# A fitted model's guesses for possibly hypothetical materials (not simulated directly)

Q: What does ML-r2SCAN+rVV10 give for ZrSi2N4 [I-4]?
A: The volume is 11.5 Å³ per atom.